# Properties predicted by machine learning for known or invented materials

Task: estimate the ML-HSE06 result for RaGa2O2 (space group I41/amd).
Answer: estimated E_gap 0.81 eV